Estimated by a model fitted to DFT

crystal; theory; remark; work of separation [J/m²]
hexagonal Ru (0001)/cubic Fe (111) interface; estimated r2SCAN+rVV10; -; 4.42
rhombohedral YOF (0001)/hexagonal ZnO (0001)A interface; estimated r2SCAN+rVV10; -; 1.01
Fm-3m Au(111) on I4/m Ba2CaWO6(101); estimated r2SCAN+rVV10; this method failed a lab check: work of separation; 0.68
face-centered cubic Pd (110)/B2 NdCd (100) interface; estimated r2SCAN+rVV10; -; 4.67